Calculated results with some random noise added

compound & system & theory & remark & result \\
\hline
baddeleyite (ZrO2) & Cl-on-O substitution as a nearest neighbour of an empty Zr lattice site & approximate HSE06 & Cl_O–v_Zr can rearrange into a lower defect; v_Zr can rearrange into a lower defect & defect-pair binding energy for Cl_O(+1) + v_Zr(-4) → Cl_O–v_Zr(-3) 2.67 eV \\
quartz-type GeO2 & Sn(i)^+4 & approximate r2SCAN & r2SCAN's barrier changed by -0.35 eV from the smaller supercell to the larger, so it may not be converged in the cell's size & energy barrier for diffusion (excluding formation) (along [0 0 1]) 0.5 eV \\